{"formula": "Ga13 In2 Mo1 N4 Sn3", "sg": "I-42d", "xc": "ML-DFT (r2SCAN)", "luminous transmittance T_lum for a 10 nm thin film [%]": 17.4}
{"formula": "Co1 Pd2 Ru3", "sg": "P4/mmm", "xc": "ML-DFT (r2SCAN)", "luminous transmittance T_lum for a 10 nm thin film [%]": 12.0}
{"formula": "Ba2 Pd3 Sb4 Sc1", "sg": "P-4m2", "xc": "ML-DFT (r2SCAN)", "luminous transmittance T_lum for a 10 nm thin film [%]": 38.2}
{"formula": "Ca2TcCu", "sg": "Amm2", "xc": "ML-DFT (r2SCAN)", "luminous transmittance T_lum for a 10 nm thin film [%]": 32.2}
{"formula": "As1 Se3 Y4", "sg": "I4/mmm", "xc": "ML-DFT (r2SCAN)", "luminous transmittance T_lum for a 10 nm thin film [%]": 89}
{"formula": "Bi4 Mg2 Sr2 Y1", "sg": "C2/m", "xc": "ML-r²SCAN+rVV10", "luminous transmittance T_lum for a 10 nm thin film [%]": 31.1}
{"formula": "Cr1 Pd2 Sc1", "sg": "Immm", "xc": "ML-DFT (r2SCAN)", "luminous transmittance T_lum for a 10 nm thin film [%]": 26.3}
{"formula": "Al1 Ca2 Y1", "sg": "Amm2", "xc": "ML-DFT (r2SCAN)", "luminous transmittance T_lum for a 10 nm thin film [%]": 40.7}
{"formula": "Ni1 Pt2 V1", "sg": "I4/mmm", "xc": "ML-DFT (r2SCAN)", "luminous transmittance T_lum for a 10 nm thin film [%]": 8.8}
{"formula": "Ir1 Mo4 Nb2 W1", "sg": "C2", "xc": "ML-DFT (r2SCAN)", "luminous transmittance T_lum for a 10 nm thin film [%]": 13.3}
{"formula": "Ba1 Pt1 Sr1", "sg": "R-3m", "xc": "ML-DFT (r2SCAN)", "luminous transmittance T_lum for a 10 nm thin film [%]": 58.0}
{"formula": "Ag2 B10 Rh11 Ru2 Y1", "sg": "P-6m2", "xc": "ML-DFT (r2SCAN)", "luminous transmittance T_lum for a 10 nm thin film [%]": 23.7}
{"formula": "HfNiCuCr", "sg": "F-43m", "xc": "ML-DFT (r2SCAN)", "luminous transmittance T_lum for a 10 nm thin film [%]": 28.6}
{"formula": "Ca1 Cu6 Ga2", "sg": "P4/mmm", "xc": "ML-DFT (r2SCAN)", "luminous transmittance T_lum for a 10 nm thin film [%]": 35.1}
{"formula": "Al2 Ga2 Ni1", "sg": "C2/m", "xc": "ML-DFT (r2SCAN)", "luminous transmittance T_lum for a 10 nm thin film [%]": 14.1}
{"formula": "Ga2 In1 Zr2", "sg": "P4/mbm", "xc": "ML-DFT (r2SCAN)", "luminous transmittance T_lum for a 10 nm thin film [%]": 21.5}